Q: What does ML-DFT-r2SCAN give for the Al₃Pd/a-Al₂O₃ interface (remark: a learned potential made the glass)?
A: The unrelaxed W_sep is 1.61 J/m^2.

Q: What does ML-DFT-r2SCAN give for the (112̄0) face of trigonal Mg-Ag-Zn-Ga compound MgAg₂ZnGa (space group P3m1)?
A: The work function Φ is 4.36 eV.

Task: estimate the ML model of a dielectric-dependent hybrid + SOC result for β-Al0.75In0.5Ga0.75O3/β-Al1.5Ga0.5O3 on β-Al1.25Ga0.75O3(010) (remark: this method failed a lab check).
Answer: valence-band offset (first layer minus the second layer) 0.30 eV

Q: What does ML-DFT-r2SCAN give for the Pb₃Cr/a-ZrO₂ interface (remark: a learned potential made the glass; this method failed a lab check)?
A: The EWF is 4.10 eV.

Q: What does ML-DFT-r2SCAN give for a neutral N vacancy defect (v(N)) in hexagonal Hf₂NS (space group P6₃/mmc) (N-rich)?
A: The formation enthalpy is 3.51 eV.

Task: estimate the ML-DFT-r2SCAN result for ZrSnSiO6 (space group P3m1) (remark: without LO-TO splitting).
Answer: highest phonon wavenumber at q = 0 (without LO–TO splitting) 841 cm-1

Task: estimate the ML-r²SCAN with HSE06 band edges result for an O vacancy defect (v(O)) in trigonal SrNiTeO₆ (space group P312) (remark: further charges may be stable).
Answer: (0/+1) charge transition level above the VBM 1.81 eV

Task: estimate the ML-r²SCAN+rVV10 result for the (213) face of tetragonal HfF₄ (hafnium fluoride) (space group I4/mmm).
Answer: ionisation energy 10.17 eV

Task: estimate the ML-DFT-r2SCAN result for monoclinic C₆O₂Cl₄ (space group P2₁/c).
Answer: high-frequency dielectric constant ε_∞ (r2SCAN) 3.14

Task: estimate the ML-DFT-r2SCAN result for tetragonal KVCuP₂S₇ (space group I4/mcm).
Answer: high-frequency dielectric constant ε_∞ (r2SCAN) 4.99

Task: estimate the ML-r²SCAN with HSE06 band edges result for F in an interstitial position (Fᵢ) in monoclinic BiMgVO₅ (bismuth magnesium vanadium oxide) (space group P2₁/c) (in the growth regime where the defect forms most readily) (remark: further charges may be stable).
Answer: defect formation energy at mid-gap 1.64 eV

Q: What does ML-DFT-r2SCAN give for rhombohedral Hf₃TiN₄ (hafnium titanium nitride) (space group R3̄m) (remark: without LO-TO splitting)?
A: The highest phonon wavenumber at q = 0 (without LO–TO splitting) is 565 cm-1.

Task: estimate the ML-HSE06 + SOC result for AlAs0.4375Sb0.5625/Al0.875Ga0.125Sb on Zn0.5625Mg0.4375Te(110) (remark: this method failed a lab check).
Answer: conduction-band offset (second layer minus the first layer) 0.37 eV

Task: estimate the ML-DFT-r2SCAN result for the (11-2) surface of CaAlNbO5 (space group C2/c).
Answer: surface energy σ 1.09 J/m^2

Task: estimate the ML-r²SCAN+rVV10 result for 56SiO₂·32HfO₂·12GeO₂ glass (remark: a learned potential made the glass).
Answer: elastic modulus (E) 74 GPa

Q: What does ML-DFT-HSE06 give for a Ti-on-Al substitution (Ti(Al)) in rhombohedral Al₂O₃ (aluminum oxide) (space group R3̄c) (remark: further charges may be stable)?
A: The (0/+1) charge transition level above the VBM is 4.15 eV.